Estimates, from a fitted model

Columns: ML-estimated bandgap [eV]; ML-estimated enthalpy of formation [eV/at.]; ML-estimated isotropic shear modulus [GPa]
KZnVO4, 3.43, -2.3, 18.1
BaPt₃O₄, 0.60, -1.2, 48.2
TlSn0.36Ge0.64Br3, 2.41, -0.79, 7.2
InAlS3, 2.85, -1.1, 18.9
Cs₂Ag₂SnS₄, 2.79, -0.8, 10.7
PtSe₁.₃S₀.₇, 0.83, -0.37, 31.0
Tl₂NaYCl₆, 4.50, -1.9, 9.4
Na2Zn3S4, 3.57, -1.1, 22.0
K₃In₃P₄O₁₆, 4.52, -2.5, 34.9
Li7InSe5, 2.95, -1.3, 19.9
ZnAg2GeS4, 2.54, -0.49, 20.4
Tl2Ag2SnS4, 1.89, -0.35, 11.5
LiZnSbS₄, 2.41, -0.75, 15.3
K₁.₂₅In₀.₀₈Bi₇.₁₇Pb₃.₅Se₁₅, 0.50, -0.44, 18.8
K₂TiCu₂Se₄, 1.73, -1.0, 16.5
Pr₄S₃O₄, 2.55, -3.1, 41.1
LaMg₂IrO₆, 0.58, -2.5, 61
SrLa₂Sn₃O₁₀, 4.18, -2.8, 80
Yb₀.₇₅Ho₀.₂₅S, 0.72, -2.4, 46.9
LiZr₂V₂.₇P₀.₃O₁₂, 3.10, -2.9, 40.6
NaEuPSe₄, 2.01, -1.1, 12.0
Na₂Hg₃Ge₂Se₈, 2.02, -0.51, 11.1
Rb₃GaAs₂, 1.10, -0.57, 8.2
K0.6Rb0.4Cu2RhO3F2, 1.76, -1.4, 29.1